Formula  Method  Remark  n-type Schottky barrier height [eV]
silicon(110) contacted by LaZn, with segregated Pt  ML-r2SCAN with HSE06 band edges  this method failed a lab check  0.53